Properties predicted by machine learning for known or invented materials

Ga$_{2}$Si$_{2}$O$_{5}$(OH)$_{4}$ (space group P1, #1) was studied in ML-r²SCAN+rVV10 and r²SCAN, where its integrated molar absorption coefficient of the strongest IR band equals 1996 km/mol.
Within ML-r²SCAN+U and HSE06, La$_{2}$FeScO$_{6}$ (space group R$\bar{3}$, #148) is found to have an integrated molar absorption coefficient of the strongest IR band of 2755 km/mol.
C$_{5}$H$_{6}$N$_{3}$Br (space group P$\bar{1}$, #2) was studied in ML-r2SCAN, where its integrated molar absorption coefficient of the strongest IR band equals 961 km/mol.
Within ML-r²SCAN+rVV10 and r²SCAN, BiH3 (space group P-31m) is found to have an integrated molar absorption coefficient of the strongest IR band of 1910 km/mol.
Mg2Ga4Te3Se3S2 (space group C2) was studied in ML-r2SCAN, where its integrated molar absorption coefficient of the strongest IR band equals 567 km/mol.
Within ML-r2SCAN, Ca$_{3}$PtCdO$_{6}$ (space group R$\bar{3}$c, #167) is found to have an integrated molar absorption coefficient of the strongest IR band of 1534 km/mol.
Ba2LuBiB21As3O42 (space group R-3) was studied in ML-r2SCAN, where its integrated molar absorption coefficient of the strongest IR band equals 10563 km/mol.
Ba2LaGaO5 (space group Cmc21) was studied in ML-r2SCAN, where its integrated molar absorption coefficient of the strongest IR band equals 1047 km/mol.
CuBSe5S3 (space group Pc) was studied in ML-r²SCAN+rVV10 and r²SCAN, where its integrated molar absorption coefficient of the strongest IR band equals 428 km/mol.
Within ML-r²SCAN+U and HSE06, Gd$_{2}$NiSnO$_{6}$ (space group P2$_{1}$/c, #14) is found to have an integrated molar absorption coefficient of the strongest IR band of 1040 km/mol.
Within ML-r²SCAN+U and HSE06, Ti2MnZnO6 (space group R3) is found to have an integrated molar absorption coefficient of the strongest IR band of 3532 km/mol.
Within ML-r2SCAN, Fr$_{2}$Sb$_{2}$(SeO$_{3}$)$_{3}$F$_{2}$ (space group Cm, #8) is found to have an integrated molar absorption coefficient of the strongest IR band of 2065 km/mol.
FrAuI$_{4}$ (space group C2/c, #15) was studied in ML-r²SCAN+rVV10 and r²SCAN, where its integrated molar absorption coefficient of the strongest IR band equals 51 km/mol.
Within ML-r2SCAN, MgSn2O5 (space group Cmcm) is found to have an integrated molar absorption coefficient of the strongest IR band of 1051 km/mol.
Cs4Rb2Ti3F18 (space group Pc) was studied in ML-r²SCAN and HSE06, where its integrated molar absorption coefficient of the strongest IR band equals 1358 km/mol.
Within ML-r²SCAN+rVV10 and r²SCAN, Ba$_{6}$Zr$_{3}$Te$_{2}$Se$_{7}$S$_{3}$ (space group P1, #1) is found to have an integrated molar absorption coefficient of the strongest IR band of 1426 km/mol.
CsNH$_{2}$SeO$_{3}$ (space group P2$_{1}$/c, #14) was studied in ML-r2SCAN, where its integrated molar absorption coefficient of the strongest IR band equals 688 km/mol.
Within ML-r²SCAN+U and HSE06, La$_{3}$InW$_{3}$O$_{15}$ (space group P2$_{1}$/m, #11) is found to have an integrated molar absorption coefficient of the strongest IR band of 2651 km/mol.
Cd$_{3}$Mg$_{2}$TeSe$_{4}$ (space group Imm2, #44) was studied in ML-r²SCAN+rVV10 and r²SCAN, where its integrated molar absorption coefficient of the strongest IR band equals 408 km/mol.
Within ML-r²SCAN+rVV10 and r²SCAN, K$_{2}$AgAs (space group Cmcm, #63) is found to have an integrated molar absorption coefficient of the strongest IR band of 115 km/mol.
Li$_{7}$Nb$_{8}$O$_{24}$ (space group P1, #1) was studied in ML-r2SCAN, where its integrated molar absorption coefficient of the strongest IR band equals 5344 km/mol.
SrCoF$_{5}$ (space group C2/c, #15) was studied in ML-r²SCAN+U and HSE06, where its integrated molar absorption coefficient of the strongest IR band equals 620 km/mol.
MnFeF$_{5}$ (space group Cmme, #67) was studied in ML-r²SCAN+U and HSE06, where its integrated molar absorption coefficient of the strongest IR band equals 676 km/mol.
Zn$_{2}$PbSe$_{4}$ (space group I$\bar{4}$, #82) was studied in ML-r²SCAN+rVV10 and r²SCAN, where its integrated molar absorption coefficient of the strongest IR band equals 374 km/mol.